Estimated by a model fitted to DFT

Migration of interstitial Ni in Ga2O3 (space group C2/m) (β-phase, charge +3) was studied in estimated r2SCAN, where its energy barrier for diffusion (excluding formation) equals 0.48 eV. Migration of interstitial copper in InP (space group F-43m) (zinc-blende, charge +2) was studied in ML-predicted r2SCAN, where its activation energy for migration equals 0.76 eV. One Mg atom in place of a host Mo atom paired with a single N atom replacing S at nearest-neighbour distance in bulk 2H-MoS2 was studied in ML-HSE06, where its complex binding energy, Mg_Mo(0) + N_S(0) → Mg_Mo–N_S(0) equals 0.7 eV. Zn on Al's site next to interstitial F in α-Al2O3 was studied in ML-predicted HSE06 (remark: shallow levels aren't counted), where its -1/-2 ionization level above the VBM equals 2.44 eV.